Values estimated by a neural network for real and hypothetical materials (not first-principles results).

We ran ML-r²SCAN on tetragonal Ni6Sn5 (space group I4/mmm) and found that its B_0 is 135 GPa.
We ran ML-r²SCAN on triclinic CsH3O12P4 (space group P1) and found that its effective mass (holes) is 21.2 m_0.